Within ML-r2SCANh, rubidium ditungstate (Rb2W2O7) [P2_1/c, #14] is found to have an ε_s of 14.5.